manganese sulfide (311) surface in Fm-3m, from the bulk band edges by ML-HSE06 hybrid DFT -> valence band maximum below the vacuum level 5.7 eV
La₈Ni₅ in Pmna by ML-r2SCAN meta-GGA -> heat of formation -0.2 eV atom⁻¹
iron mononitride in F-43m, pair of Fe_N and N_Fe antisite defects, charge: 0 by ML-r2SCAN meta-GGA -> total energy change on exchanging the positions of two nearby atoms 7.8 eV
Sr₂BeZn₃P₄ (02-21) surface in P-3m1 by an ML model of the study of adsorption in HSE06+D4 (starting from r2SCAN's structures) -> CO adsorption energy (HSE06+D4) -0.6 eV
Re(0001) on CaWO4(112) (scheelite structure) by ML-r2SCAN+rVV10 with HSE06 band edges -> barrier height ΦBn 1.4 eV
Mg₃ScN₃ in P6₃/mmc by ML-r2SCAN meta-GGA -> high-frequency dielectric constant ε∞ (r2SCAN) 5.9
TiCo₂Ni in P4/mmm by ML-r2SCAN meta-GGA -> modulus of elasticity in shear 99 GPa
hydrogen in silver at 550 K by ML-r2SCAN meta-GGA -> GB segregation free energy 0.0 eV
CaIn₃PS₄ in P1 by ML-r2SCAN+rVV10 -> static k value 11
a-WNiP (atomic ratio W:Ni:P = 58:15:27) by ML-r2SCAN meta-GGA (remark: a learned potential made the glass) -> formation energy 0.0 eV atom⁻¹
CaCrO(AsO₄) in Immm by ML-r2SCAN+U -> predicted E_gap 2.1 eV
SiO₂/HfO₂ (amorphous, oxide dipole layer with Sn/Tc = 75/25) by ML-r2SCAN meta-GGA (remark: a learned potential made the glass; this method failed a lab check; the HfO2 is largely crystalline) -> Vth shift -0.07 V
non-crystalline Si₂₅.₃Ti₈O₆₆.₇ by an ML model of a learned potential -> ρ 2.4 g/cm^3
RbBS₃ in P2₁/c, substitutional As on the S site by ML-r2SCAN with HSE06 band edges (remark: further charges may be stable) -> acceptor ionization energy (-/0) 1.3 eV
amorphous Si0.9Al0.1O1.67N0.19 on GaN by ML-r2SCAN with hybrid band edges (remark: a learned potential made the glass; this method failed a lab check) -> conduction-band offset ΔEc (insulator relative to the semiconductor) 3.8 eV
non-crystalline Bi₃₀.₃Y₈.₁Zn₂O₅₉.₆ by ML-r2SCAN+rVV10 (remark: a learned potential made the glass) -> ρ 7.7 g/cm^3
Sr3Ca2Nb5F35 in Pbca by ML-r2SCAN meta-GGA -> electronic part of the relative permittivity (εel) 2.3
NaZnAs in P4/nmm, As vacancy by ML-HSE06 hybrid DFT (remark: further charges may be stable) -> (0/+) charge transition level above the VBM 0.9 eV
LaY₅Mg₁₃Mn₃ in P1 by ML-r2SCAN meta-GGA -> heat of formation 0.0 eV atom⁻¹
non-crystalline La₁₉.₉Al₁₀Si₅.₇Ti₂.₇O₆₁.₇ by ML-r2SCAN meta-GGA (remark: a learned potential made the glass) -> formation energy -3.4 eV atom⁻¹
Si₀.₆Al₀.₄O₁.₈ deposited on GaAs by ML-r2SCAN with hybrid band edges, after melting in r2SCAN (remark: this method failed a lab check) -> conduction-band offset ΔEc (insulator relative to the semiconductor) 3.5 eV
Tl₄MoF₇ (111) surface in C2/m by an ML model of the study of adsorption in HSE06+D4 (starting from r2SCAN's structures) -> energy change on hydrogen adsorption using the HSE06 hybrid functional with Grimme's D4 dispersion 0.5 eV
non-crystalline Si₂₀.₉Y₁₁Sc₇.₅O₄₂.₄N₁₈.₂ by ML-HSE06 hybrid DFT (remark: a learned potential made the glass) -> predicted band gap Eg including band-tail states 4.4 eV
Ag₃VSe₄ in I-42m by ML-r2SCAN meta-GGA (remark: without LO-TO splitting) -> highest Γ-point phonon frequency 317 cm⁻¹
YPtSb (110)/MgV₂O₆ (001) junction by ML-r2SCAN+rVV10 with HSE06 band edges -> valence-band edge of the film above that of the substrate 3.7 eV
monolayer h-BN on Co(0001) by ML-r2SCAN+rVV10 with HSE06 band edges (remark: this method failed a lab check) -> barrier height ΦBn 2.1 eV
amorphous Fe92Sr8 oxynitride with 80% N by ML-r2SCAN+rVV10 (remark: a learned potential made the glass) -> ρ 5.4 g/cm^3
non-crystalline AsSeS (atomic ratio As:Se:S = 8:33:59) by ML-r2SCAN+rVV10 (remark: a learned potential made the glass) -> ρ 2.9 g/cm^3
Pm-3m ZrRu(110) on C2/m AlWO4(20-1) by ML-r2SCAN+rVV10 with HSE06 band edges (remark: this method failed a lab check) -> barrier height ΦBn 0.3 eV
Cs3GaF in P21/m by ML-r2SCAN+rVV10 -> plasma frequency 1.5 eV
LiZn₁₀CoCu₂Ge₂ (001) surface in P4mm by ML-RPBE -> Ead of H using RPBE 0.2 eV
β-magnesium pyrovanadate (-112) surface by ML-r2SCAN meta-GGA -> surface energy σ 0.7 J m⁻²